Neural-network predictions for possibly hypothetical materials:

We ran ML-DFT-r2SCAN on a BaSi3 gate electrode on amorphous Al2O3 (remark: a learned potential made the glass; this method failed a lab check) and found that its eWF is 3.35 eV. When Ir3Y on amorphous ZrO2 is calculated with ML-DFT-r2SCAN (remark: a learned potential made the glass; this method failed a lab check), the eWF is 4.04 eV.